Machine-learning estimates, not calculations

Crystal  Symmetry  System  Theory  Result
SiC  P63mc  vacancy-mediated niobium diffusion, 4H, on C's site, paired with a vacancy of C, charge +1  ML-estimated r2SCAN  migration energy 5.6 eV
fluorite CaF2  -  Ta_int in the +1 charge state  ML-predicted HSE06  migration barrier 1.58 eV
HfSiO4  I41/amd  B(i)^+1, zircon-type  ML-predicted r2SCAN  kinetic barrier to long-range diffusion 1.33 eV
ZrSiO4  -  -2 state of Se on the O site paired with a O vacancy, zircon-type  surrogate r2SCAN  migration energy 4.32 eV
orthorhombic YF3  -  Pd in interstitial configuration, q = 0  estimated r2SCAN  activation energy for migration 0.8 eV
tetragonal ZrO2  -  +2 state of interstitial Pt  estimated r2SCAN  migration enthalpy 2.43 eV
ZnTe  -  interstitially diffusing Sn [0], zinc-blende  estimated r2SCAN  migration barrier 0.67 eV
Al2O3  -  mobile interstitial Fe, q = +1, corundum  estimated r2SCAN  activation energy for migration 2.74 eV
Si2N2O  -  +2 state of interstitial Cd atoms, orthorhombic  surrogate HSE06  kinetic barrier to long-range diffusion 0.64 eV
MoS2  -  Ta in interstitial configuration in the +3 charge state, bulk 2H  ML-predicted r2SCAN  migration barrier 1.42 eV
GeO2  P42/mnm  B_int [+3], rutile  ML-predicted r2SCAN  migration enthalpy 1.04 eV
Si  -  diffusing Ru interstitials in the +2 charge state, diamond-cubic  surrogate r2SCAN  migration barrier 1.24 eV
NiSi  Pnma  Sr migration by the vacancy mechanism, orthorhombic, on Ni's site, paired with a vacancy of Ni  ML-r2SCAN  migration energy 2.59 eV
Cu2O  Pn-3m  S migration by the interstitial mechanism, cuprite, charge 0  ML-predicted r2SCAN  long-range migration barrier 0.51 eV
β-Ga2O3  -  Mo on the Ga site paired with a Ga vacancy with charge -3  estimated r2SCAN  migration energy 2.52 eV
AlN  P63mc  P in interstitial configuration, q = +1, wurtzite  ML-HSE06  kinetic barrier to long-range diffusion 1.21 eV
InP  F-43m  interstitial Te atoms with charge +1, zinc-blende  estimated HSE06  migration energy 1.09 eV
ZnSe  F-43m  migration of interstitial Cr, zinc-blende, charge +3  ML-estimated r2SCAN  migration barrier 1.19 eV
C  -  interstitial Lu in charge state +1, diamond-cubic  surrogate r2SCAN  activation energy for migration 2.88 eV
GaSb  F-43m  interstitial Be diffusion, zinc-blende, charge +2  surrogate HSE06  diffusion barrier 0.55 eV
BeO  P63mc  Cr atom at an interstitial site in charge state +3, wurtzite  estimated r2SCAN  activation energy for migration 2.21 eV
HfO2  -  Cr atom at an interstitial site with charge +2, monoclinic  estimated HSE06  energy barrier for diffusion (excluding formation) 3.06 eV
zinc-blende GaP  -  As_i^+1  estimated r2SCAN  rate-limiting migration barrier 0.63 eV
zinc-blende ZnS  -  Br interstitial [-1]  estimated r2SCAN  kinetic barrier to long-range diffusion 0.65 eV